Compound; Method; Remark; Hole barrier from the first layer into the second [eV]
junction between GaAs0.375Sb0.625 and Zn0.5625Cd0.4375S0.8125Te0.1875, (110) orientation, at the in-plane lattice constant of Ge; ML-HSE06 + SOC; this method failed a lab check; 1.63
junction between Hg0.625Mg0.375Te and Cd0.25Mg0.75Se0.25Te0.75, (001) orientation, at the in-plane lattice constant of CdTe; ML-HSE06 + SOC; this method failed a lab check; 0.58
junction between GaAs0.875P0.125 and In0.125Al0.875P, (001) orientation, at the in-plane lattice constant of GaAs; ML-HSE06 + SOC; this method failed a lab check; 0.83
CdSe/In0.6875Ga0.3125As0.75Sb0.25 on AlSb(001); ML-HSE06 + SOC; this method failed a lab check; -1.05
junction between In0.9375Ga0.0625As and In0.6875Ga0.3125P, (110) orientation, at the in-plane lattice constant of GaAs; ML-HSE06 + SOC; this method failed a lab check; 0.75
In0.9375Al0.0625As0.875Sb0.125/In0.1875Al0.8125As0.125Sb0.875 on InAs(001); ML-HSE06 + SOC; this method failed a lab check; -0.17
AlP0.0625Sb0.9375/Al0.0625Ga0.9375Sb on GaSb(001); ML-HSE06 + SOC; this method failed a lab check; -0.47
junction between In0.5Ga0.5As and In0.875Al0.125P0.6875Sb0.3125, (110) orientation, at the in-plane lattice constant of InP; ML-HSE06 + SOC; this method failed a lab check; -0.22
junction between In0.125Ga0.875As and Hg0.125Zn0.875S, (110) orientation, at the in-plane lattice constant of GaAs; ML-HSE06 + SOC; this method failed a lab check; 1.31
Cd0.1875Mg0.8125S0.6875Se0.3125/GaAs0.4375Sb0.5625 on AlAs(001); ML-HSE06 + SOC; this method failed a lab check; -2.48
junction between Al0.25Ga0.75As0.875Sb0.125 and MgS, (001) orientation, at the in-plane lattice constant of GaAs; ML-HSE06 + SOC; this method failed a lab check; 2.54
In0.25Ga0.75As0.1875Sb0.8125/Al0.875Ga0.125As0.1875Sb0.8125 on AlAs0.5Sb0.5(001); ML-HSE06 + SOC; this method failed a lab check; 0.48
junction between In0.8125Al0.1875As0.5P0.5 and InAs0.1875P0.8125, (110) orientation, at the in-plane lattice constant of In0.25Ga0.75Sb; ML-HSE06 + SOC; this method failed a lab check; 0.04
In0.75Ga0.25As0.8125Sb0.1875/In0.25Al0.125Ga0.625As on AlP(001); ML-HSE06 + SOC; this method failed a lab check; 0.53
junction between In0.5625Al0.125Ga0.3125Sb and AlAs0.5625P0.4375, (001) orientation, at the in-plane lattice constant of In0.375Ga0.625As; ML-HSE06 + SOC; this method failed a lab check; 1.62
junction between ZnSe0.375Te0.625 and In0.6875Al0.3125P, (001) orientation, at the in-plane lattice constant of InP; ML-HSE06 + SOC; this method failed a lab check; 0.30